Machine-learning estimates, not calculations

estimated r²SCAN+rVV10 predicts that Pm-3m SrMg(111) on P-3m1 Ba5Nb4O15(0001) (remark: this method failed a lab check: work of separation) has a work of separation of 2.17 J m⁻². estimated r²SCAN+rVV10 predicts that LaRu₂ (110)/HgCdTe₂ (112) [zincblende (110)] (remark: this method failed a lab check: work of separation) has a work of separation of 1.97 J m⁻².